Estimates from a network trained on simulations.

Calculations on Cs3Rb3In2S6 in P2/c with ML-r2SCAN and r2SCAN+rVV10 yield an electronic permittivity of 3.61.
With ML-r2SCAN+D3, we obtain for amorphous Ge61Se8S22Te9 (remark: a learned potential made the glass) a formation energy of -0.04 eV/atom.
Calculations on amorphous As11Ga7Se82 with ML-r2SCAN+D3 (remark: a learned potential made the glass) yield a formation energy of -0.04 eV/atom.
With ML-r2SCAN with HSE06's shift, we obtain for amorphous 32.9Sc2O3–42TiO2–18.2SiO2–7La2O3 (mol%) (remark: a learned potential made the glass; this method failed a lab check) an estimated Tauc gap of 4.52 eV.
With ML-r²SCAN, we obtain for Sc5Pd6Cu in Immm a plasma frequency of 4.84 eV.
Calculations on PdHfO2 in R-3m with ML-r2SCAN+rVV10 yield a bulk modulus of 173 GPa.
With ML-r²SCAN, we obtain for the (012) facet of Ti2RuO5 in Pmmm a surface energy of 1.14 J/m².
Calculations on Pt/Si site exchange in Ir2PtSi in Pmn21 (charge: 0) with ML-r²SCAN yield an energy to exchange two nearby atoms of 1.54 eV.
With ML-r2SCAN and r2SCAN+rVV10, we obtain for La3Zn3In5Te3Se9 in P2 an electronic permittivity of 9.2.
With ML-r2SCAN+rVV10, we obtain for Cu6P2Se5S3 in P63/mmc an electron effective mass of 0.50 electron masses.
Calculations on LaAs3O9 in C2 with ML-r²SCAN yield a static dielectric constant of 8.8.
With ML-r²SCAN, we obtain for amorphous SiO2/HfO2 with an oxide layer of 50% Ac and 50% Na (remark: a learned potential made the glass; this method failed a lab check; the HfO2 is largely crystalline) a threshold shift of -1.179 V.
Calculations on a GaSb/In0.5Al0.5As0.875Sb0.125 heterostructure, (001) orientation, at the in-plane lattice constant of GaAs with ML-HSE06 + SOC (remark: this method failed a lab check) yield an electron barrier from the first layer into the second of -0.12 eV.
With ML-r²SCAN, we obtain for Mn/Nd site exchange in Nd4MnOSe6 in P63mc (charge: 0) an energy to exchange two nearby atoms of 1.86 eV.
Calculations on B10O9N4 in Amm2 with ML-r²SCAN yield a hole mass of 2.20 m_e.
Calculations on Ba2MnNbO6 in I4/mmm with ML-HSE06 yield an electronic permittivity of 4.93.
Calculations on amorphous 64.2HfO2–21.2Al2O3–14.5ZrO2 (mol%) with ML-r²SCAN (remark: a learned potential made the glass) yield a static dielectric constant of 16.3.
With ML-r2SCANh, we obtain for Sn2Sb2O5 in Ima2 (remark: without LO-TO splitting) a highest zone-center phonon of 677 cm⁻¹.
Calculations on the (101) surface of BeGeAs2 in I-42d with ML-RPBE yield an adsorption energy of O by RPBE of -0.38 eV.
With ML-r2SCAN+rVV10, we obtain for HgCdPI in Pmma a bulk modulus of 29.9 GPa.
Calculations on the (110) facet of LiY2GaO in P4/mmm with ML-r²SCAN yield a work function of 2.39 eV.
Calculations on Cs4K2Li3Y3F18 in C222 with ML-HSE06 yield an electronic permittivity of 2.04.
Calculations on Au2VSb in P-1 with ML-r2SCAN+rVV10 yield a formation energy of -0.11 eV per atom.
With ML-r²SCAN, we obtain for SiO2/HfO2 (amorphous, oxide dipole layer with Zr/Sn = 75/25) (remark: a learned potential made the glass; this method failed a lab check; the HfO2 is largely crystalline) a threshold shift of -0.140 V.
Calculations on an In0.4375Ga0.5625As0.875P0.125/In0.6875Ga0.3125As0.375P0.625 heterostructure, (001) orientation, at the in-plane lattice constant of InP with ML-HSE06 + SOC (remark: this method failed a lab check) yield an electron barrier from the first layer into the second of 0.13 eV.
Calculations on the Cl_O defect in Ge2SiO6 in C2/c with ML-r2SCAN with HSE06 band edges (remark: further charges may be stable) yield a transition level above valence band (+1/0) of 3.82 eV.
With ML-r²SCAN, we obtain for B2TaNb3O13 in C2/m a bulk modulus of 221 GPa.
With ML-r2SCAN+rVV10 with HSE06 band edges, we obtain for SrS2(100) deposited on CaO(100) a valence offset (film less substrate) of 1.59 eV.
With ML-r2SCAN+D4, we obtain for the (010) facet of germanium selenide in Cmc21 an ionization energy of 4.83 eV.
With ML-r2SCAN+rVV10 with HSE06 band edges, we obtain for ScF3(100) deposited on Ba3MgNb2O9(01-11) a valence offset (film less substrate) of -2.81 eV.
Calculations on Rb3ScS3 in C2/m with ML-r2SCAN+rVV10 yield a hole mass of 6.9 m_e.
With ML-r²SCAN, we obtain for the (20-21) surface of Xe in P63/mmc a surface energy of 0.03 J/m².